{"formula": "face-centered cubic Ag(111) on an orthorhombic Sc2Se3(001) substrate", "xc": "ML-r2SCAN+rVV10", "remark": "this method failed a lab check", "ideal work of separation [J/m2]": 0.85}
{"formula": "cubic YbHg(100) on a cubic TaN(100) substrate, lattice match 2", "xc": "ML-r2SCAN+rVV10", "remark": "this method failed a lab check", "ideal work of separation [J/m2]": 1.94}